Bi2CdMnO6 [Pnnm], 300 K; ML-r2SCAN+U; median lifetime (heat carriers) 5.9 ps